Machine-learning estimates, not calculations

## Pbca HfO2(011) on Cmcm TlI(010)
estimated r2SCAN+rVV10 results
separation work: 0.64 J m⁻²

## ZrSi2-type HfGe<sub>2</sub>(001) deposited on orthorhombic PdGe(011)
estimated r2SCAN+rVV10 results
separation work: 1.82 J m⁻²

## cubic Rb₂PtCl₆(111) grown on hexagonal SrIn₂P₂(0001)
estimated r2SCAN+rVV10 results
separation work: 0.68 J m⁻²

## Cmcm TaB(010) on Fm-3m LiF(100)
estimated r2SCAN+rVV10 results
remark: this method failed a lab check: work of separation
separation work: 0.63 J m⁻²

## P6/mmm YSi2(10-11) on Pnma BaCu2Se2(100)
estimated r2SCAN+rVV10 results
remark: this method failed a lab check: work of separation
separation work: 1.79 J m⁻²

## tetragonal TaP(001) deposited on orthorhombic Pt<sub>2</sub>Ge<sub>3</sub>(201)
estimated r2SCAN+rVV10 results
separation work: 3.89 J m⁻²

## hexagonal Ru(10-10) deposited on cubic BaO(100)
estimated r2SCAN+rVV10 results
remark: this method failed a lab check: work of separation
separation work: 1.37 J m⁻²

## rhombohedral NiBr<sub>2</sub>(0001) deposited on orthorhombic Sc<sub>2</sub>S<sub>3</sub>(001)
estimated r2SCAN+rVV10 results
separation work: 0.28 J m⁻²

## fcc Pt(110) deposited on hexagonal WN(10-10)
estimated r2SCAN+rVV10 results
separation work: 2.51 J m⁻²

## face-centered cubic Ni(111) deposited on cubic RuAl(110)
estimated r2SCAN+rVV10 results
separation work: 4.27 J m⁻²

## bcc K(110) deposited on scheelite-type CaZnF<sub>4</sub>(101)
estimated r2SCAN+rVV10 results
remark: this method failed a lab check: work of separation
separation work: 0.84 J m⁻²

## P63/mmc MnBi(10-10) on P42/mnm MgF2(110)
estimated r2SCAN+rVV10 results
remark: this method failed a lab check: work of separation
separation work: 0.33 J m⁻²

## hexagonal TaS<sub>2</sub>(0001) deposited on orthorhombic ScAlN<sub>2</sub>(100) [wurtzite (11-20)]
estimated r2SCAN+rVV10 results
remark: this method failed a lab check: work of separation
separation work: 1.05 J m⁻²

## cubic Ge(110) deposited on cubic GaP(100)
estimated r2SCAN+rVV10 results
separation work: 1.58 J m⁻²

## tetragonal Pd<sub>4</sub>Se(110) deposited on cubic ErNiSb(110)
estimated r2SCAN+rVV10 results
remark: this method failed a lab check: work of separation
separation work: 3.09 J m⁻²

## rhombohedral Sb<sub>2</sub>Te<sub>2</sub>Se(0001) deposited on rhombohedral RbSmO<sub>2</sub>(0001)
estimated r2SCAN+rVV10 results
separation work: 0.31 J m⁻²

## Y(0001)/TiO2-terminated BaTiO<sub>3</sub>(001) (cubic perovskite structure)
estimated r2SCAN+rVV10 results
remark: this method failed a lab check: a work of adhesion's change between two substrates
ideal work of separation (W<sub>sep</sub>): 3.05 J m⁻²

## β-Ta<sub>2</sub>N(0001) deposited on cubic TbHg(111)
estimated r2SCAN+rVV10 results
separation work: 3.66 J m⁻²

## tetragonal Zr<sub>3</sub>Te(101) deposited on hexagonal Hf(10-11)
estimated r2SCAN+rVV10 results
separation work: 2.93 J m⁻²

## C2/c SrGa4O7(001) on F-43m YPtSb(110)
estimated r2SCAN+rVV10 results
separation work: 2.06 J m⁻²

## AlB2-type YSi<sub>2</sub>(10-11) deposited on hexagonal Re(0001)
estimated r2SCAN+rVV10 results
separation work: 3.6 J m⁻²

## fcc Rh(111) deposited on cubic CdS(110)
estimated r2SCAN+rVV10 results
remark: this method failed a lab check: work of separation
separation work: 1.94 J m⁻²

## Zr(0001) on Mo2C(110) (ζ-Fe2N structure)
estimated r2SCAN+rVV10 results
remark: this method has passed no lab check, and failed one on pairs that react
ideal work of separation (W<sub>sep</sub>): 4.81 J m⁻²

## orthorhombic YF<sub>3</sub>(010) deposited on SiC(100) (F-43m)
estimated r2SCAN+rVV10 results
separation work: 2.13 J m⁻²

## Fm-3m NdSe(100) on P213 FeSi(100)
estimated r2SCAN+rVV10 results
remark: this method failed a lab check: work of separation
separation work: 2.69 J m⁻²

## cubic Fe<sub>4</sub>N(100) deposited on cubic LaSe(100)
estimated r2SCAN+rVV10 results
separation work: 1.9 J m⁻²

## cubic TmAu(110) deposited on orthorhombic CrB(021)
estimated r2SCAN+rVV10 results
separation work: 3.62 J m⁻²

## cubic ZrRu(110) deposited on trigonal BaMg<sub>2</sub>Sb<sub>2</sub>(10-11)
estimated r2SCAN+rVV10 results
remark: this method failed a lab check: work of separation
separation work: 1.61 J m⁻²

## InSe(0001) (P-6m2) deposited on hexagonal K<sub>3</sub>Bi(0001)
estimated r2SCAN+rVV10 results
separation work: 0.35 J m⁻²

## tetragonal CoPt(100) deposited on trigonal PtSe<sub>2</sub>(0001)
estimated r2SCAN+rVV10 results
separation work: 1.76 J m⁻²

## orthorhombic Co<sub>2</sub>Si(101) deposited on rhombohedral Sb<sub>2</sub>Te<sub>3</sub>(0001)
estimated r2SCAN+rVV10 results
remark: this method failed a lab check: work of separation
separation work: 1.9 J m⁻²

## perovskite Ti<sub>3</sub>AlN(111) deposited on hexagonal Pt<sub>2</sub>B(0001)
estimated r2SCAN+rVV10 results
separation work: 5.28 J m⁻²